Estimates, from a fitted model

ML-estimated nanoindentation hardness [HV]
Sr-Pd-Cu-Sn compound SrPd₀.₉₅Cu₀.₀₅Sn₃ 250
Si₃Mo 1100
Ta₀.₄₅₄₅Zr₀.₀₃₉₅Hf₀.₅Nb₀.₀₀₆C₀.₉₆ 2800
S0.77Rh0.23 900
Zr₂.₂₅Hf₀.₇₅Si (zirconium hafnium silicide) 1000
Fe-Ir-Ni-Mn compound FeIrNiMn 290
Ir₀.₉₉₃Zr₀.₀₀₉Ru₀.₀₀₆Sb₀.₉₉₃Te₀.₉₉₃ 1000
GaTi₅Ge₂ (gallium titanium germanide) (I4/mcm) 1000